Estimated by a model fitted to DFT

* Pm-3m PdCu3(111) on P-3m1 ZrTe2(0001): ML-estimated r2SCAN+rVV10 work of separation 1.2 J/m²
* P-62m TaN(10-10) on Pnma LaScO3(100): ML-estimated r2SCAN+rVV10 (remark: this method failed a lab check: work of separation) work of separation 2.3 J/m²
* SrMg(110)/NbIr$_{3}$(100) interface: ML-estimated r2SCAN+rVV10 work of separation 3 J/m²
* ScB$_{2}$(10-11)/Nb$_{3}$Se$_{4}$(10-10) interface: ML-estimated r2SCAN+rVV10 work of separation 1.7 J/m²
* Pm-3m NiAl(111) on P63/mmc La(0001): ML-estimated r2SCAN+rVV10 work of separation 3.5 J/m²
* Cr(100)/PrMg(100) interface: ML-estimated r2SCAN+rVV10 work of separation 2.5 J/m²
* YbIn(110)/ferroelectric orthorhombic ZrO$_{2}$(110) interface: ML-estimated r2SCAN+rVV10 (remark: this method failed a lab check: work of separation) work of separation 2.5 J/m²
* Pna21 BeSiN2(100) on P42/nmc HfO2(101): ML-estimated r2SCAN+rVV10 work of separation 2.2 J/m²
* NiSb(10-11)/LaMg$_{2}$(100) interface: ML-estimated r2SCAN+rVV10 work of separation 2.4 J/m²
* SnSe$_{2}$(0001)/Bi$_{2}$Ti$_{4}$O$_{11}$(201) interface: ML-estimated r2SCAN+rVV10 work of separation 0.2 J/m²
* Nb$_{3}$S$_{4}$(10-10)/Li$_{3}$Sb(110) interface: ML-estimated r2SCAN+rVV10 (remark: this method failed a lab check: work of separation) work of separation 1.2 J/m²
* Pd$_{3}$S(111)/Mo(100) interface: ML-estimated r2SCAN+rVV10 work of separation 4.6 J/m²
* Li(111)/PdAs$_{2}$(100) interface: ML-estimated r2SCAN+rVV10 work of separation 2.3 J/m²
* SrNbO$_{3}$(101)/BaTe$_{3}$(001) interface: ML-estimated r2SCAN+rVV10 (remark: this method failed a lab check: work of separation) work of separation 1.4 J/m²
* IrO$_{2}$(100)/YIr$_{2}$(110) interface: ML-estimated r2SCAN+rVV10 work of separation 4 J/m²
* WTe$_{2}$(001)/HfRu(110) interface: ML-estimated r2SCAN+rVV10 work of separation 1.6 J/m²
* Pmmn Cu3Al(100) on P3221 SiO2(01-11): ML-estimated r2SCAN+rVV10 (remark: this method failed a lab check: work of separation) work of separation 1.4 J/m²
* interface between Mo(110) and O-terminated PtCoO$_{2}$(0001) (delafossite structure): ML-estimated r2SCAN+rVV10 (remark: this method has passed no lab check, and failed one on pairs that react) work of separation 4.3 J/m²
* interface between V(110) and Pd$_{2}$Si(11−21) (Fe2P structure): ML-estimated r2SCAN+rVV10 (remark: this method has passed no lab check, and failed one on pairs that react) work of separation 4.3 J/m²
* NbTe$_{2}$(10-1)/VRh$_{3}$(100) interface: ML-estimated r2SCAN+rVV10 work of separation 2.2 J/m²
* Ti$_{6}$Ge$_{5}$(110)/CoSn(20-21) interface: ML-estimated r2SCAN+rVV10 work of separation 3.6 J/m²
* LaCd(110)/CoF$_{2}$(100) interface: ML-estimated r2SCAN+rVV10 (remark: this method failed a lab check: work of separation) work of separation 2.3 J/m²
* cubic CdSe(100)/SrS$_{2}$(112) interface: ML-estimated r2SCAN+rVV10 work of separation 0.6 J/m²
* P63/mmc Mg(0001) on P4/mmm TlAlF4(001): ML-estimated r2SCAN+rVV10 (remark: this method failed a lab check: work of separation) work of separation 0.1 J/m²